Properties predicted by machine learning for possibly hypothetical materials (not calculations).

| Crystal | Symmetry | Case | Functional | Remark | Ionization potential (IP) [eV] |
|---|---|---|---|---|---|
| Hf₂MnNa₂SrO₈(111̄) surface | C2/c | from the bulk band edges | ML-HSE06 | - | 5.95 |
| AgDyBaSe₃(100) surface | Cmcm | from the bulk band edges | ML-r2SCAN+rVV10 | 4f levels left out | 4.59 |
| iron(III) tantalate (FeTaO₄) | P2/c | (010)-oriented surface, from the bulk band edges | ML-r2SCAN+U | - | 7.26 |
| SnSm₂S₅(201) surface | Pbam | from the bulk band edges | ML-r2SCAN+rVV10 | 4f levels left out | 5.39 |
| cobalt(II) sulfide (CoS) | Pa3̄ | (100)-oriented surface, from the bulk band edges | ML-HSE06 | - | 5.95 |
| calcium oxide (CaO) | I4/mmm | (001)-oriented surface, from the bulk band edges | ML-r2SCAN | - | 4.18 |
| AuAlSe2 | Ibam | (010) surface, from the bulk band edges | ML-HSE06 | - | 5.67 |
| Ba16HgHf3O24 | P-1 | (01-1) surface, from the bulk band edges | ML-r2SCAN | - | 3.44 |
| half-Heusler RhScTe(100) surface | - | from the bulk band edges | ML-HSE06 | - | 3.77 |
| Ag₅GeO₄(012) surface | Pnnm | from the bulk band edges | ML-HSE06 | - | 6.28 |
| YScCr2O8 | F222 | (010) surface, from the bulk band edges | ML-HSE06 | - | 7.05 |
| Mn₂MgSb₂(101̄3) surface | P3̄m1 | from the bulk band edges | ML-r2SCAN | - | 4.40 |
| Ce₂Cs₂Se₃S(0001) surface | P3m1 | from the bulk band edges | ML-HSE06 | - | 2.30 |
| thallium pentaphosphide (TlP₅) | Pmc2₁ | (100)-oriented surface, from the bulk band edges | ML-HSE06 | - | 5.22 |
| Mo₃Fe₂VO₁₂(100) surface | P1̄ | from the bulk band edges | ML-r2SCAN+U | - | 5.77 |
| Al₂Te₂Se(001) surface | C222₁ | from the bulk band edges | ML-r2SCAN+rVV10 | - | 6.09 |